# Learned estimates of DFT results for possibly hypothetical materials (not calculations)

At the ML-r2SCAN level, Bi₂InOsO₇ in Amm2 shows an estimated Eg of 0.54 eV.
According to ML-r2SCAN, Li2BeN4 in Fd-3m has an estimated Eg of 0.00 eV.